These calculated values have been blurred a little, so none is exact

At the approximate HSE06 level, C substituting for O paired with one Nb atom in place of a host Zr atom at nearest-neighbour distance in monoclinic ZrO2 in P21/c (remark: the host may rearrange around C_O–Nb_Zr(+5); C_O–Nb_Zr(+5) may not be converged) shows a ε(+5/+3) − E_V of 2.69 eV.
At the approximate HSE06 level, the nearest-neighbour pair of a single P vacancy and the Si-on-Ga substitution in zinc-blende GaP (remark: Si_Ga–v_P can rearrange into a lower defect; v_P can rearrange into a lower defect) shows a binding energy (positive if they attract) (Si_Ga(+1) + v_P(+1) → Si_Ga–v_P(+2)) of -0.38 eV.
According to approximate HSE06, the first-neighbour pair formed by F at a site normally held by O and Y on the Hf sublattice in HfO2 in Pca21 has a binding energy evaluated at the conduction band's bottom of -0.08 eV.
At the approximate HSE06 level, the nearest-neighbour pair of Si at a site normally held by Hf and Si occupying one Hf site in zircon-type HfSiO4 (remark: Si_Hf–Si_Hf(+4) may not be converged; the host may rearrange around Si_Hf(+2)) shows a binding energy associated with Si_Hf(+2) + Si_Hf(+2) → Si_Hf–Si_Hf(+4) of 1.25 eV.
At the approximate HSE06 level, a single F atom replacing O in the first coordination shell of a single K atom replacing Sn in litharge-type SnO shows a neutral binding energy of 0.99 eV.
At the approximate HSE06 level, the In_Cd-In_Cd pair in cubic CdTe shows a neutral complex dissociation energy of -0.23 eV.
At the approximate HSE06 level, a vacant Si site directly beside substitutional P on the Si site in SiGe, ordered as zinc blende (the real alloy is random) (remark: P_Si–v_Si(+1) can rearrange into a lower defect; P_Si–v_Si can rearrange into a lower defect; P_Si(+1) can rearrange into a lower defect) shows a binding energy of the complex formed via P_Si(+1) + v_Si(0) → P_Si–v_Si(+1) of 0.31 eV.
At the approximate HSE06 level, the nearest-neighbour configuration of the S_N substitutional defect and a single O atom replacing N in wurtzite GaN shows a fixed-charge binding energy for O_N(+1) + S_N(+1) + 2 e⁻ → O_N–S_N(0) of -0.12 eV.
According to approximate r2SCAN, diffusing Ru interstitials with charge +3 in ZnO (wurtzite, unpaired electrons: 1) (remark: The search reached its limit of time before it had tried every likely hop, so a lower path is likelier than usual) has a hopping barrier for long-range diffusion (in all three dimensions) of 1.47 eV.
According to approximate HSE06, Ni interstitial carrying total charge 0 in YOF (rhombohedral) has a long-range migration barrier (within the (0 0 1) plane) of 0.91 eV.
According to approximate r2SCAN meta-GGA, vanadium migration by the interstitial mechanism in LiTaO3 in R3c (rhombohedral, charge +5) (remark: The lowest form's or the saddle's largest moves, in the smaller cell and then in HSE06, add up to over 0.8 Å, so HSE06's value is less sure) has an energy barrier for three-dimensional migration of 2.44 eV.
According to approximate HSE06, a nearest-neighbor pair of a H atom at an interstitial site and Y substituting for Zr in HfZrO4 in Pc (an ordered alloy) has a +1/0 ionization level above the VBM of 0.32 eV.
At the approximate HSE06 level, the B-on-N substitution with substitutional Be on the B site as its nearest neighbour in h-BN (remark: B_N–Be_B(+3) may not be converged; B_N–Be_B(+1) may not be converged) shows a location of ε(+3/+1) above the valence band edge of 1.25 eV.
According to approximate HSE06, Ga in place of one Si atom beside Al replacing a Si atom in α-quartz SiO2 has a binding energy evaluated at mid-gap of -1.13 eV.
According to approximate HSE06, N in place of one O atom beside substitutional Ca on the La sublattice in rhombohedral LaAlO3 in R-3c has an association energy for Ca_La(-1) + N_O(+3) → Ca_La–N_O(+2) of 1.04 eV.
At the approximate HSE06 level, La on the Al sublattice with a single Ge atom replacing Al as its nearest neighbour in α-Al2O3 in R-3c shows a binding energy (attraction positive) for Ge_Al(+1) + La_Al(0) → Ge_Al–La_Al(+1) of -0.35 eV.
At the approximate HSE06 level, the first-neighbour pair formed by Mg occupying one Ga site and Fe substituting for Ga in β-Ga2O3 shows a binding energy (positive if they attract) (Fermi level at mid-gap) of -0.02 eV.
According to approximate HSE06, a complex of an extra O atom between lattice sites and Te at a site normally held by Si at nearest-neighbour separation in diamond cubic Si in Fd-3m has a thermodynamic charge transition level (+2/+1) from the valence band of 0.48 eV.
At the approximate HSE06 level, the Ga_Zn-Si_Ga pair in crystalline InGaZnO4, with Ga and Zn ordered in rows shows an energy released by the reaction Ga_Zn(+1) + Si_Ga(+1) → Ga_Zn–Si_Ga(+2) of -0.35 eV.
At the approximate HSE06 level, Ge on Al's site next to Si on Al's site in wurtzite AlN shows an energy gain upon Ge_Al(+1) + Si_Al(+1) → Ge_Al–Si_Al(+2) of -0.6 eV.
At the approximate HSE06 level, a Ge_C substitution paired with a H interstitial in cubic diamond (C) shows a binding energy with the Fermi level at the conduction band's bottom of -0.04 eV.
At the approximate HSE06 level, a complex of a Sc_Mg substitution and Ti replacing a Mg atom in B1 MgO shows a binding energy for Sc_Mg(+1) + Ti_Mg(+1) → Sc_Mg–Ti_Mg(+2) of -0.27 eV.
At the approximate HSE06 level, interstitial O next to interstitial O in hexagonal La2O3 in P-3m1 shows a +2/0 charge-state transition energy above the VBM of 0.98 eV.
According to approximate r2SCAN, N migration by the vacancy mechanism in InP in F-43m (zinc-blende, on P's site, paired with a vacancy of P, charge -1) has a migration barrier (in all three dimensions) of 1.94 eV.